Estimated by a model fitted to DFT

Sc5Si3(0001) (P63/mcm)/Ag2BaSnS4(010) (I222) interface | estimated r2SCAN+rVV10 (remark: this method failed a lab check: work of separation) | work of separation W_sep: 2.35 J/m²
NiS(10-11) (R3m)/AlPO4(0001) (P3121) interface | estimated r2SCAN+rVV10 (remark: this method failed a lab check: work of separation) | work of separation W_sep: 0.82 J/m²
Pd7Se4(110) (P21212)/WB2(0001) (P63/mmc) interface | estimated r2SCAN+rVV10 | work of separation W_sep: 4.04 J/m²
Fd-3m LuRh2(111) on P63/mmc Ta4AlC3(0001) | estimated r2SCAN+rVV10 | work of separation W_sep: 5.33 J/m²
P63/mmc MnSb(10-11) on Fdd2 Ag2O3(010) | estimated r2SCAN+rVV10 (remark: this method failed a lab check: work of separation) | work of separation W_sep: 4.28 J/m²
Ag(111) on In2O3(11−20) (corundum structure) | estimated r2SCAN+rVV10 (remark: this method failed a lab check: a work of adhesion's change between two substrates) | work of separation W_sep: 1.08 J/m²
I4/mcm Co2B(101) on Fm-3m Au(110) | estimated r2SCAN+rVV10 | work of separation W_sep: 2.9 J/m²
Al-terminated Ti2AlC(0001)/La(111) interface | estimated r2SCAN+rVV10 (remark: this method has passed no lab check, and failed one on pairs that react) | work of separation W_sep: 2.22 J/m²
PaIr3(100) (Pm-3m)/WB(001) (I41/amd) interface | estimated r2SCAN+rVV10 | work of separation W_sep: 4.94 J/m²
P21/c Pd7Se2(001) on Pbcn Rh2O3(100) | estimated r2SCAN+rVV10 (remark: this method failed a lab check: work of separation) | work of separation W_sep: 1.84 J/m²
SrGa2Te4(010) (Cccm)/TiO2(110) (P42/mnm) interface | estimated r2SCAN+rVV10 | work of separation W_sep: 0.46 J/m²
Lu(0001) (P63/mmc)/Si3Ge(210) (P-4m2) [diamond structure (310)] interface | estimated r2SCAN+rVV10 (remark: this method failed a lab check: work of separation) | work of separation W_sep: 3.13 J/m²